SiC [F-43m], H_i center; an ML model of the study of a defect (r2SCAN, against HSE06's band edges) (remark: further charges may be stable); defect's formation energy in mid-gap, under the growth that favours it 2.38 eV
amorphous SiO2/HfO2 gate stack with 75% Yb–25% Pb oxide dipole layer; ML-r2SCAN (remark: a learned potential made the glass; this method failed a lab check; the HfO2 is largely crystalline); threshold shift -0.446 V
Al2Te2Se [Cmc2_1]; ML-GW (G0W0@r2SCAN); estimated band gap 3.19 eV
Ga3Ag2 [Pmma]; ML-PBEsol; shear modulus 21.9 GPa
amorphous SiO2/HfO2 gate stack with 50% Ag–50% Sr oxide dipole layer; ML-r2SCAN (remark: a learned potential made the glass; this method failed a lab check; the HfO2 is largely crystalline); threshold shift -1.169 V
amorphous SiO2/HfO2 gate stack with 50% C–50% Dy oxide dipole layer; ML-r2SCAN (remark: a learned potential made the glass; this method failed a lab check; the HfO2 is largely crystalline); threshold shift -0.403 V
LiZnP (110) on a LaInO3 (100) substrate; ML-r2SCAN+rVV10 (remark: this method failed a lab check); work of separation 1.41 J/m²
TlSc3S6 [R-3]; ML-HSE06 with spin-orbit coupling where it matters, over all directions; mean electron effective mass 0.68 electron masses
BaCuScTe2Se [Cmcm], I_Se center; ML-HSE06 (remark: further charges may be stable); transition level above valence band (0/-1) 1.32 eV
Ba2ZnO3 [C2/c], As_i center; an ML model of the study of a defect (r2SCAN, against HSE06's band edges) (remark: further charges may be stable); defect's formation energy in mid-gap, under the growth that favours it 4.14 eV
TiAl2–3C-SiC (001) interface; ML-r2SCAN with HSE06 band edges (remark: this method failed a lab check); electron barrier 0.32 eV
Mg2GaF7 [P2_1/c]; ML-r2SCAN; electronic permittivity by r2SCAN 2.05
Ir2ZnIn [Fm-3m]; ML-r2SCAN; shear modulus 87 GPa
HfW2 on F-terminated diamond(110); ML-r2SCAN with HSE06 band edges (remark: this method failed a lab check); electron barrier 1.07 eV
CsCl2 [P2_1/c]; ML-HSE06, on the structure from r2SCAN+rVV10; electronic permittivity in HSE06 2.80
Ge2ON2 (100) surface [Cmc2_1]; ML-r2SCAN; ionization potential 7.59 eV
ScRu4ZnW2 [P4/mmm]; ML-r2SCAN; formation energy -0.24 eV per atom
Ba4MgCdH12 [P2_1/m]; ML-r2SCAN; shear modulus 20.4 GPa
Zr6FeZn2 [P-62m]; ML-r2SCAN; plasma energy in r2SCAN 2.81 eV
RuGe4 (10-10) surface [P3_121]; ML-r2SCAN; work function 4.54 eV
Sc5Pt4Au [P4/mmm]; ML-r2SCAN; shear modulus 43.8 GPa
Ti5GaTe2 [I4/mcm]; ML-r2SCAN; plasma frequency 2.33 eV
amorphous 90GeO2-10WO3 (mol%); ML-r2SCAN+rVV10 (remark: a learned potential made the glass); Young's modulus 41.7 GPa
NbTl2VMoO11 [P-1], (-121) surface; ML-r2SCAN; ionization potential 7.58 eV
C22H14N2 (01-1) surface [P-1]; ML-r2SCAN+rVV10; surface energy 0.12 J/m²
Zr3Sc3Al2N4 [C2/m]; ML-r2SCAN; shear modulus 111 GPa
NdAlO3 (10-14)/InGaAs2 (112) [zincblende (110)]; ML-r2SCAN+rVV10 with HSE06 band edges (remark: 4f levels left out); valence offset (film less substrate) -3.70 eV
Sr2CeY2 [R3m]; ML-r2SCAN+rVV10; estimated band gap 0.00 eV
Na (110)/anatase-structured TiO2 (101); ML-r2SCAN+rVV10 with HSE06 band edges; electron barrier -0.08 eV
AuIn2 (111) contact to single-layer WSi2N4; ML-r2SCAN+rVV10 with HSE06 band edges (remark: this method failed a lab check); electron barrier 0.87 eV
GeTeS [P2_1/c]; ML-r2SCAN; mean electron effective mass 0.70 electron masses
Cr3Ge2 (100) surface [P4/mbm]; ML-PBEsol; work function 4.45 eV